Approximate values from a learned model (not simulated directly):

| Crystal | Space group | Theory | Largest gap in the vibrational density of states (VDOS) [1/cm] |
|---|---|---|---|
| NbLaGe | #109 | ML-DFT (r2SCAN) | 9 |